Neither calculated nor measured, every value below is a machine-learned model's estimate of what the named method would find. Some random noise has been added.

Method: ML-estimated r2SCAN; property: segregation energy (best interface site versus semiconductor bulk, negative values favour pile-up); structure: the Zr3Au/Si(110) interface with substitutional Zn (remark: an idealized interface); value: about -1.98 eV.
We report the ML-estimated r2SCAN dopant segregation energy for the Sn_Ge substitutional defect at the plane of contact between NiSi2 and Ge(111) (remark: an idealized interface) as -0.3 eV.
The ML-estimated r2SCAN number for the bulk-to-interface transfer energy (dopant energy at the best interface site minus that in the semiconductor) of the N-on-Si substitution at the interface between Ta2Co and Si(001) (remark: an idealized interface) is -2.71 eV.
We report the ML-estimated r2SCAN dopant segregation energy (best interface site relative to the semiconductor interior, negative if the interface is preferred) for an interstitial Zr atom at the Ca5Ge3 (relaxed from COD 1525750)/Si(001) interface (remark: an idealized interface) as -1.5 eV.
Property: interfacial segregation energy (energy at the preferred interface site, taking the semiconductor interior as zero); system: interstitial O at the interface that Ge(001) forms with amorphous Ho0.7Si0.3O1.41N0.16 (remark: an idealized interface; a learned potential made the glass); ML-estimated r2SCAN value: -0.86 eV.
Result for Mg at a site normally held by Ge at the buried interface of amorphous Ti0.8Zr0.2O2-covered Ge(001) (remark: an idealized interface; a learned potential made the glass), ML-estimated r2SCAN level, segregation energy (best interface site versus semiconductor bulk, negative values favour pile-up): -2.6 eV.
We consider La on Si(110) with Na at an interstitial site at the interface (remark: an idealized interface), for which the ML-estimated r2SCAN segregation energy (dopant energy at the best interface site minus that inside the semiconductor) is -1.3 eV.
In this work, the segregation energy (minimum dopant energy over interface sites minus its energy within the semiconductor) for the Nb interstitial at the plane of contact between Cr and SiGe(110) (remark: an idealized interface) at the ML-estimated r2SCAN level is -2.48 eV.
For reference, the ML-estimated r2SCAN segregation energy (final minus initial energy as the dopant leaves the semiconductor interior for the best interface site) for an extra Li atom between lattice sites sitting between the NbGe2 film and the Si(111) surface (remark: an idealized interface) is -0.8 eV.
For an extra W atom between lattice sites in the interfacial region of LaOs2/Si(111) (remark: an idealized interface), we find the ML-estimated r2SCAN segregation energy (best interface site versus semiconductor bulk, negative values favour pile-up) to be -1.65 eV.
Note on an interface between Os and Si(111) containing a substitutional Se atom (remark: an idealized interface): best-site segregation energy with ML-estimated r2SCAN is -1.70 eV.
The dopant segregation energy (best interface site relative to the semiconductor interior, negative if the interface is preferred) for the S_Ge substitutional defect at an interface site in the Er3Si5 (AlB2 type with ordered vacancies)/Ge(110) stack (remark: an idealized interface), according to ML-estimated r2SCAN, is -3.9 eV.
Applied to an interstitial Zn atom where PtSn meets Si(110) (remark: an idealized interface), ML-estimated r2SCAN gives the interfacial segregation energy (energy at the preferred interface site, taking the semiconductor interior as zero) as -2.2 eV.
